A fitted model's guesses for possibly hypothetical materials (not first-principles results)

Task: estimate the ML-r²SCAN result for Mn₂As₂S₇ (space group P-42₁m).
Answer: r2SCAN-calculated ε_inf 6.09

Task: estimate the ML-r2SCAN+U and HSE06 result for Cu₃NiF₈ (space group P1).
Answer: electronic contribution to the dielectric constant 2.42

Q: What does ML-r²SCAN give for tetragonal dimagnesium titanate?
A: The r2SCAN-calculated ε_inf is 3.77.

Task: estimate the ML-HSE06, on the structure from r2SCAN result for NaLuInGaS₂O₁₁ (space group P-1).
Answer: ion-clamped dielectric constant from the HSE06 hybrid functional 2.87

Q: What does ML-r²SCAN give for PbTi₂S₆ (space group Pbcn)?
A: The r2SCAN-calculated ε_inf is 13.6.

Q: What does ML-HSE06, on the structure from r2SCAN give for CsUV₄Ag₂O₁₀ (space group Pbcm)?
A: The electronic contribution to the dielectric constant is 5.71.

Q: What does ML-HSE06, on the structure from r2SCAN+U give for gadolinium orthochromite (space group R3c)?
A: The electronic contribution to the dielectric constant is 4.84.

Task: estimate the ML-r2SCAN+U and HSE06 result for Nd₄CoCr₃O₁₂ (space group P-1).
Answer: electronic contribution to the dielectric constant 5.11

Q: What does ML-r2SCAN and r2SCAN+rVV10 give for K₃RbLa₈Ag₄S₁₆ (space group Cmcm)?
A: The electronic contribution to the dielectric constant is 5.51.

Q: What does ML-HSE06 give for InN₂F₃ (space group P1)?
A: The electronic contribution to the dielectric constant is 2.03.

Task: estimate the ML-r2SCAN+U and HSE06 result for sodium cobalt(II) phosphate (space group C2/c).
Answer: electronic contribution to the dielectric constant 2.79

Q: What does ML-HSE06 give for HfZr₃Sn₂O₁₂ (space group Pm)?
A: The electronic contribution to the dielectric constant is 4.25.

Q: What does ML-r2SCAN+U+rVV10 and HSE06 give for Ca₅V₂O₁₀ (space group P2₁/c)?
A: The electronic contribution to the dielectric constant is 3.42.

Q: What does ML-HSE06 give for MgGe₄Te₅ (space group I4)?
A: The electronic contribution to the dielectric constant is 29.3.

Task: estimate the ML-r²SCAN result for AlSiNSeF₂ (space group Pm).
Answer: r2SCAN-calculated ε_inf 3.34

Task: estimate the ML-r²SCAN result for Li₂NiTeO₆ (space group Pnn2).
Answer: electronic contribution to the dielectric constant 5.70

Task: estimate the ML-HSE06 result for Li₂TaSbO₆ (space group R-3).
Answer: electronic contribution to the dielectric constant 3.94

Q: What does ML-r²SCAN give for BaLaMgRuO₆ (space group Cm)?
A: The electronic contribution to the dielectric constant is 5.68.

Q: What does ML-r²SCAN give for ZnNbF₆ (space group R-3)?
A: The electronic contribution to the dielectric constant is 2.49.

Q: What does ML-r²SCAN give for La2Zn3SiSn3O14 (space group P63mc)?
A: The electronic contribution to the dielectric constant is 3.87.

Task: estimate the ML-HSE06 result for NpNbNiSb2O10 (space group P21).
Answer: electronic contribution to the dielectric constant 4.69

Q: What does ML-r2SCAN and HSE06 give for Y2Cu(SO4)2(TeO3)2 (space group P-1)?
A: The electronic contribution to the dielectric constant is 3.23.

Task: estimate the ML-HSE06 result for CuZnV₄O₁₂ (space group C2).
Answer: electronic contribution to the dielectric constant 3.84

Task: estimate the ML-HSE06, on the structure from r2SCAN+rVV10 result for PbMgGeS4 (space group I-4).
Answer: ion-clamped dielectric constant from the HSE06 hybrid functional 5.93